We used a machine-learned model to estimate what the named method would give for every value below; these are not calculations or measurements. Some random noise has been added.

The value we adopt for the ML-estimated HSE06 complex binding energy (sum of the two neutral formation energies minus that of the neutral pair) of Si containing the Ru-on-Si substitution and the Na_Si substitutional defect as nearest neighbours is 1.6 eV.
According to ML-estimated r2SCAN, the bulk-to-interface segregation energy for an interstitial O atom at the interface between Ga and Si(110) (remark: an idealized interface) equals about -0.28 eV.
We consider a film of Au(111) on Re-ended ReB2(0001) (rhenium diboride structure) with 0.43 ML of C at the interface (remark: this method has passed no lab check, and failed one on pairs that react), for which the ML-estimated r2SCAN+rVV10 relaxed adhesion energy (work per area to split the interface, minimized over which surface keeps the impurity) is 2.5 J/m².
Here the defect-pair binding energy for the 1NN complex of one Ni atom in an interstitial position with one B atom in an interstitial position in α-Al2O3 (remark: all defects neutral) is given by ML-estimated HSE06 as about 2.0 eV.
